Surrogate-model predictions

crystal & method & remark & work of separation [J/m²] \\
\hline
P-6m2 MoP(10-10) on Cmcm CaTi2O4(021) & ML-r2SCAN+rVV10 & - & 3 \\
Pm$\bar{3}$m LiTl(110) grown on Pm$\bar{3}$m Ca$_3$SnO(110) & ML-r2SCAN+rVV10 & this method failed a lab check: work of separation & 0.9 \\
Cmcm VB(010) grown on Fm$\bar{3}$m Cu(100) & ML-r2SCAN+rVV10 & - & 3.5 \\
P2$_1$ Te$_2$O$_5$(001) grown on Cmce KO(111) & ML-r2SCAN+rVV10 & - & 0.6 \\
P$\bar{3}$m1 Sc$_2$C(0001) grown on Fm$\bar{3}$m TiN(100) & ML-r2SCAN+rVV10 & - & 2.5 \\
Pm-3m BaNbO3(111) on Fm-3m CaF2(111) & ML-r2SCAN+rVV10 & this method failed a lab check: work of separation & 0.8 \\
I4mm Pb$_2$ZrTiO$_6$(110) [perovskite (100)] grown on I$\bar{4}$2m Cu$_2$CdGeSe$_4$(001) & ML-r2SCAN+rVV10 & - & 0.8 \\
Fm$\bar{3}$m Co(100) grown on Fm$\bar{3}$m ScSe(100) & ML-r2SCAN+rVV10 & - & 2.1 \\
P6$_3$mc MgTe(10$\bar{1}$0) grown on P4$_2$/nmc HfO$_2$(001) & ML-r2SCAN+rVV10 & - & 0.7 \\
C2/m TiO(001) grown on Fm$\bar{3}$m LiI(110) & ML-r2SCAN+rVV10 & this method failed a lab check: work of separation & 0.9 \\
I4$_1$md NbAs(101) grown on P$\bar{3}$m1 Co$_2$AlSi$_2$(0001) & ML-r2SCAN+rVV10 & - & 2.3 \\
Pnma TiSi(110) grown on Pm$\bar{3}$m ScPt$_3$(100) & ML-r2SCAN+rVV10 & - & 3.9 \\
P4/nmm BiOBr(001) grown on Fd$\bar{3}$m Si(100) & ML-r2SCAN+rVV10 & - & 0.3 \\
Im$\bar{3}$m V(110) grown on Pcca BiGaO$_3$(001) & ML-r2SCAN+rVV10 & this method failed a lab check: work of separation & 2.7 \\
P6422 TaSi2(10-11) on P-6m2 InSe(0001) & ML-r2SCAN+rVV10 & this method failed a lab check: work of separation & 0.5 \\
P4/nmm Ta2Se(001) on Fm-3m Pt(110) & ML-r2SCAN+rVV10 & - & 1.7 \\
I4$_1$/amd Mo$_2$N(101) grown on I4/mmm La$_2$BiO$_2$(101) & ML-r2SCAN+rVV10 & - & 2.6 \\
P42/mnm SnO2(100) on R-3m KLaO2(0001) & ML-r2SCAN+rVV10 & - & 0.6 \\
Pnma NiGe(011) grown on P4/nmm BiOF(001) & ML-r2SCAN+rVV10 & this method failed a lab check: work of separation & 0.4 \\
Pm$\bar{3}$m YMg(110) grown on P4$_2$/n Zr$_3$Si(100) & ML-r2SCAN+rVV10 & - & 2.5 \\
P6$_3$/mmc Zr(0001) grown on Pnna BiTaO$_4$(010) & ML-r2SCAN+rVV10 & this method failed a lab check: work of separation & 2.2 \\
I4/mmm HfH$_2$(101) grown on R$\bar{3}$m CdCl$_2$(0001) & ML-r2SCAN+rVV10 & this method failed a lab check: work of separation & 0.3 \\
Fm$\bar{3}$m KI(100) grown on Fm$\bar{3}$m SrS(100) & ML-r2SCAN+rVV10 & - & 0.2 \\
Ag(001)–W$_2$C(101) interface & ML-r2SCAN+rVV10 & this method has passed no lab check, and failed one on pairs that react & 2.6 \\
F$\bar{4}$3m NbFeSb(110) grown on Cmcm CaPtO$_3$(110) & ML-r2SCAN+rVV10 & - & 3.4 \\
Im$\bar{3}$m Fe(110) grown on I$\bar{4}$2d CuInS$_2$(110) & ML-r2SCAN+rVV10 & this method failed a lab check: work of separation & 1.9 \\
I$\bar{4}$2d CuGaTe$_2$(110) grown on F$\bar{4}$3m CdSe(110) & ML-r2SCAN+rVV10 & - & 0.9 \\
P63/mmc V2AlC(10-10) on P4/mmm PdHg(110) & ML-r2SCAN+rVV10 & - & 1.7 \\
P6/mmm LaGa$_2$(0001) grown on Pnma Ni$_2$Si(101) & ML-r2SCAN+rVV10 & - & 2.9 \\
I4/m Ti$_4$O$_5$(101) grown on Cmcm Hf$_3$AlN(001) & ML-r2SCAN+rVV10 & - & 3.1 \\
Pm$\bar{3}$m BaSnO$_3$(100) grown on Im$\bar{3}$ IrAs$_3$(110) & ML-r2SCAN+rVV10 & - & 1.3 \\
P6$_3$/mmc Ti(0001) grown on P$\bar{6}$m2 MoP(10$\bar{1}$1) & ML-r2SCAN+rVV10 & - & 4.8 \\